Estimates, from a fitted model

For each compound: ML-estimated bulk modulus [GPa]; ML-estimated total thermal conductivity [W/(m K)]; ML-estimated volume per atom [Å³]; ML-estimated polycrystalline Young's modulus [GPa]; ML-estimated energy of formation [eV atom⁻¹]
FNaNiO4S: 64 3.22 11.5 91 -1.89
FeSiTe3: 33 1.88 27 43.5 -0.23
F2: 4.0 2.33 15.2 8.9 -0.22
HgTeO3: 39 1.05 16.0 45.2 -0.90
Na2Se2O5: 30 1.99 14.6 44.5 -1.41
Rb3Ge4P: 19 0.91 32 25.2 -0.32
YPt3P: 170 9.6 17.0 165 -1.05
Mg2SiH2O5: 70 6.3 9.9 110 -2.59
lutetium scandium oxide (LuSc2O4): 180 16.4 11.9 234 -3.82
P4Pt7: 210 27.9 15.0 140 -0.49
neodymium niobium oxide (Nd4Nb2O): 69 1.12 25 68 -0.81
intermetallic TiAl12: 80 30.4 17.0 113 -0.15
CdOSe: 80 2.04 18.0 67 -0.75
hexagonal intermetallic VCd2 (P6/mmm, hexagonal): 80 12.6 18.5 98 0.11
orthorhombic Sr2FeCuPb2S6 (Pmc2_1, orthorhombic): 50 0.79 23 60 -1.15
copper silicide (CuSi): 120 46.2 14.0 157 -0.04
Ti0.65Zr0.35B: 190 46.9 11.6 386 -0.88
Ca0.2Mg2.8Al2Si3O12: 170 4.48 9.5 236 -3.28
monoclinic NaRhSrWO6 (P2_1, monoclinic): 130 2.04 12.1 153 -2.20
GdRe3O9: 180 6.5 12.3 213 -2.18
Na2Sr2FeOs2O10: 120 2.62 12.3 141 -1.98
calcium titanium tin oxide (CaTi0.84Sn0.16O3): 170 2.53 11.3 241 -3.30
Ti2SbC: 150 21.9 15.1 202 -0.82
Eu3Sc2Ir2: 55 3.56 26 56 -0.59
Rb2P3Te6: 15 0.87 35 20.9 -0.36
intermetallic In2Ni: 90 101 18.9 104 -0.20
cerium manganese oxide (CeMnO3): 140 3.44 12.1 162 -2.99
cubic La2C2.7225O0.3025 (I-43d, cubic): 90 2.49 17.7 114 -0.63
neodymium iron bismuth oxide (Nd2FeBiO6): 150 2.06 13.6 152 -2.63
intermetallic NbHg2: 110 17.5 19.4 130 0.05
intermetallic ZrTi2: 100 16.3 19.6 95 -0.04
PSiSe: 21 5.2 23 36.7 -0.44